Estimates, from a fitted model

For each compound: ML-estimated elastic stiffness c_12 [GPa]; ML-estimated incompressibility [GPa]
GdAsS₄ is 18.8 43
ZnH₂ is 19.6 23
TiB₁.₈₉₁₂Ga₀.₀₇₈₈ is 66 240
Hf0.76Y0.24O1.909 is 112 180
Sc₂P is 61 90
Ce₀.₇₄Sm₀.₂₆O₁.₈ is 107 180
InAg2 is 68 78
Ca3Yb is 15.3 18
KCaF3 is 22.8 50
Ba₃Ge₆S₁₂N₂ is 26.5 37
Zr₀.₈₄Lu₀.₁₆ is 59 80
Ti₀.₇Cu₀.₃C₀.₉₁ is 132 210
FeRh₃ is 181 230
AlIn₂ is 40.3 50
Pd0.94Rh0.06 is 161 190
K₀.₉₆Rb₀.₀₄F is 14.2 31
TiZn₀.₀₄₅₅Ni₀.₈₆₄₅ is 127 150
EuBr₃ is 12.7 24
Sb₀.₀₄₈Al₀.₇₅₂Co₆.₃₂W₀.₈₈ is 167 210
B₀.₀₁C₀.₉₉ is 125 420
Ti0.17Sb0.83 (Im-3m) is 24.8 62
Co₂HfGe is 149 180
CsPrTiO4 (P4/nmm) is 65 77
SrY is 19.2 22